Neural-network predictions for possibly hypothetical materials

| Crystal | Symmetry | Method | Mean linear thermal expansion coefficient at 300 K from r2SCAN [10⁻⁶/K] |
|---|---|---|---|
| LaS3Si2Te6 | Pm | ML-r2SCAN+rVV10, quasi-harmonic to first order | 15 |